Compound	Space group	Method	Result
CsTa4W6	Pmmm	ML-DFT-r2SCAN	ω_p 3.99 eV
TaSbO4	Pbcn	ML-DFT-r2SCAN	high-frequency dielectric constant ε_∞ 5.23